formula  space group  case  functional  remark  result
TaMoN on ZnO(000-1)  -  -  ML-DFT (r2SCAN)  -  interfacial energy -2.55 J/m2
ZnAl2S4  P-42m  (103) surface  ML-DFT (r2SCAN)  -  valence band maximum below the vacuum level 6.58 eV
amorphous As₅Ge₂₃S₃₄Si₂₂Te₁₆  -  -  ML-r2SCAN+D3  a learned potential made the glass  predicted Eg (without band tails) 1.60 eV
YCu2 on AlGaAs2(110)  -  -  ML-DFT (r2SCAN)  -  interfacial energy -0.61 J/m2
VFeAg2Pd16  P4332  -  ML-DFT (r2SCAN)  -  K0 176 GPa
amorphous Si17Te75Se8  -  -  ML-r2SCAN+D3  a learned potential made the glass  predicted Eg (without band tails) 1.12 eV
BiAlS₃  P2₁/m  300 K  ML-r2SCAN+rVV10  -  phonon thermal conductivity of the isotopically pure crystal 2.93 W/(m·K)
Ga₀.₈Ta₀.₂O₁.₇ gate dielectric on GaN  -  -  ML-r2SCAN with hybrid band edges  a learned potential made the glass; this method failed a lab check  conduction-band offset ΔEc (Ga₀.₈Ta₀.₂O₁.₇ relative to GaN) 0.98 eV